Values estimated by a neural network for materials that may not exist (not calculations):

Compound  Space group  System  Functional  Remark  Transition level above valence band (+1/0) [eV]
CaFe2O4-type BaLa2O4  -  vacant O site  ML-r2SCAN with HSE06 band edges  further charges may be stable  4.25
orthorhombic LuCuSe2  Pnma  Lu-on-Cu antisite  ML-r2SCAN+rVV10 with HSE06 band edges  further charges may be stable  1.87
monoclinic CdSiS3  Pc  Nd on the Cd site  ML-DFT-HSE06  further charges may be stable; 4f levels left out  2.93
tetragonal Li2CuAsS4  I-4  Li-on-S antisite  ML-r2SCAN with HSE06 band edges  further charges may be stable  1.12